A fitted model's guesses for materials that may not exist:

Paired Al-on-Rh and Rh-on-Al antisites in Al3RhFe2 (space group C2/m) (charge: 0) was studied in ML-r²SCAN, where its formation energy of a close antisite pair equals 1.1 eV. Within ML-r2SCAN+rVV10 with HSE06 band edges, a nickel-for-gallium substitution (NiGa) in chalcopyrite-ordered GaInAs2 (remark: further charges may be stable) is found to have a (1−/0) acceptor level above the valence band of 0.3 eV. a V3Pt contact to 4H-SiC(0001) was studied in ML-r2SCAN with HSE06 band edges (remark: this method failed a lab check), where its Φ_Bn equals 1.1 eV. GaRh3 (space group Pm-3m) was studied in ML-r²SCAN, where its ω_p equals 5.5 eV. Fe53Co25B22 glass was studied in ML-r²SCAN (remark: a learned potential made the glass; the modulus is about 15% above a fully relaxed glass's), where its Young's modulus (Y) equals 182 GPa. Within ML-r2SCAN with HSE06 band edges, a chlorine-for-oxygen substitution (ClO) in MgYLaO4 (space group P21/m) (remark: further charges may be stable) is found to have a (0/1+) donor level above the valence band of 4.6 eV. CoTa2P (space group P21/m) was studied in ML-r²SCAN, where its estimated band-gap energy equals 0.0 eV. Within ML-r2SCAN+rVV10, NiAl(110) on MgWO4(010) (wolframite structure) (remark: this method failed a lab check) is found to have a work of separation (WoS) of 0.6 J m-2. Sc4Hf3ZrN8 (space group R-3m) was studied in ML-r²SCAN, where its ω_p equals 6.3 eV. Within an ML model of the study of a defect (r2SCAN, against HSE06's band edges, with one trapped carrier's self-interaction removed), interstitial Na in Mg4Ta2O9 (space group P-3c1) (remark: further charges may be stable) is found to have a defect formation enthalpy at mid-gap E_F under the growth conditions most favourable to the defect of 0.6 eV. A magnesium-for-scandium substitution (Mg_Sc) in VScO4 (space group I41/a) was studied in an ML model of the study of a defect (r2SCAN, against HSE06's band edges) (remark: further charges may be stable), where its defect formation enthalpy at mid-gap E_F under the growth conditions most favourable to the defect equals 1.0 eV. Within ML-HSE06, hydrogen in an interstitial position (H_i) in BeS (space group F-43m) (remark: further charges may be stable) is found to have a (0/1+) donor level above the valence band of 2.4 eV. The (001) face of HoNiO5As (space group P-1) (from the bulk band edges) was studied in ML-HSE06 (remark: 4f levels left out), where its E_vac − E_VBM equals 7.2 eV. Within ML-r2SCAN+D4, the (0001) face of Ge2P2Se5 (space group P-3m1) is found to have an E_vac − E_VBM of 5.1 eV. Within ML-r²SCAN, MgCd4O5 (space group I4/m) is found to have a high-frequency dielectric constant of 5.2. Pt at infinite dilution in Hf (space group P63/mmc) was studied in ML-r²SCAN, where its solution energy relative to the elemental solute equals -1.0 eV. Within an ML model of a learned potential, amorphous Si58Mg42 oxynitride with 34% N is found to have a mass density (ρ) of 2.8 g/cm^3. K8Cu7AgO8 (space group I4/mmm) was studied in ML-r2SCAN+U, where its bulk modulus B_0 equals 34 GPa. Within ML-HSE06, the (010) face of NiAl3BSO10 (space group Cc) (from the bulk band edges) is found to have an E_vac − E_VBM of 8.8 eV. Mg3Zn4Si4NiO16 (space group R3) was studied in ML-r²SCAN (remark: without LO-TO splitting), where its highest phonon wavenumber at q = 0 (without LO–TO splitting) equals 971 cm^-1. In(101) on TiSi2(111) (C54 structure) was studied in ML-r2SCAN+rVV10 (remark: this method failed a lab check), where its work of separation (WoS) equals 1.3 J m-2. Within ML-r2SCAN with HSE06 band edges, Sm on Mg's site in inverse spinel MgGa2O4 (space group P4122) (in the growth that favours it most) (remark: further charges may be stable) is found to have a formation energy (E_F = E_g/2) of 1.5 eV. Within ML-r2SCAN+rVV10 with HSE06 band edges, an yttrium fluoride (010)/Ba4Sb2O(001) stack is found to have a VBM of YF3 relative to Ba4Sb2O of -7.0 eV. Within ML-r2SCAN+rVV10, magnesium aluminate (100) on top of zinc cyanamide (110) (remark: this method failed a lab check) is found to have a work of interfacial separation of 1.5 J m-2. Within ML-r²SCAN, GaAl4As5 (space group P3m1) (temperature: 300) is found to have an average lattice thermal conductivity κ_L at 300 K without isotope scattering (Boltzmann transport equation, r2SCAN) of 48 W/(m K). Within ML-r2SCAN+rVV10, C9H3BCl4F2N2 (space group P-1) is found to have an estimated band-gap energy of 1.6 eV. C4H15N5O5S (space group P-1) was studied in ML-r2SCAN+rVV10, where its effective hole mass equals 13 m_0. Within ML-r2SCAN+rVV10 with HSE06 band edges, P-6m2 GaSe(0001) on Pnna BiTaO4(100) is found to have a VBM of GaSe relative to BiTaO4 of 2.0 eV. amorphous ZrO2-PbO-Lu2O3-WO3 (28.6 mol% PbO, 18.7 mol% WO3 and 9.9 mol% Lu2O3, balance ZrO2) was studied in ML-r2SCAN+rVV10 (remark: a learned potential made the glass), where its Young's modulus (Y) equals 68 GPa. Within ML-r2SCAN+rVV10, amorphous SiO2-B2O3-CaO (25 mol% B2O3 and 20 mol% CaO, balance SiO2) (remark: a learned potential made the glass) is found to have a formation energy per atom of -2.9 eV atom⁻¹. The (031) face of Fe5Sc6 (space group Pnnm) was studied in ML-r²SCAN, where its WF equals 3.2 eV. Within ML-PBEsol, In3Ca3Se2S2 (space group Pnnm) is found to have a formation energy per atom of -1.3 eV atom⁻¹.